{"formula": "glassy Ge-Se-As-Si (25 at.% Se, 15 at.% As and 12 at.% Si, balance Ge)", "xc": "ML-r2SCAN+rVV10", "remark": "a learned potential made the glass", "per-atom formation energy [eV per atom]": 0.0}
{"formula": "melt-quenched amorphous Mg-P-Cu (20 at.% P and 16 at.% Cu, balance Mg)", "xc": "ML-r²SCAN", "remark": "a learned potential made the glass", "per-atom formation energy [eV per atom]": -0.2}
{"formula": "amorphous Se93B7 oxynitride with 20% N", "xc": "ML-r2SCAN+rVV10", "remark": "a learned potential made the glass", "per-atom formation energy [eV per atom]": -1.0}
{"formula": "amorphous C40Sr26Co27Si7 at 2.765 g/cm³", "xc": "ML-r2SCAN+rVV10", "remark": "a learned potential made the glass", "per-atom formation energy [eV per atom]": 0.0}
{"formula": "amorphous Ge37S49Te14", "xc": "ML-r2SCAN+rVV10", "remark": "a learned potential made the glass", "per-atom formation energy [eV per atom]": -0.2}
{"formula": "melt-quenched amorphous W-B-Na (31 at.% B and 12 at.% Na, balance W)", "xc": "ML-r²SCAN", "remark": "a learned potential made the glass", "per-atom formation energy [eV per atom]": 0.3}
{"formula": "glassy tellurium silicon indium oxide (Si/(Te+Si+In) = 0.36, In/(Te+Si+In) = 0.27)", "xc": "ML-r2SCAN+rVV10", "remark": "a learned potential made the glass", "per-atom formation energy [eV per atom]": -2.0}
{"formula": "glassy tin gallium zinc oxide (Ga/(Sn+Ga+Zn) = 0.39, Zn/(Sn+Ga+Zn) = 0.15)", "xc": "ML-r2SCAN+rVV10", "remark": "a learned potential made the glass", "per-atom formation energy [eV per atom]": -1.8}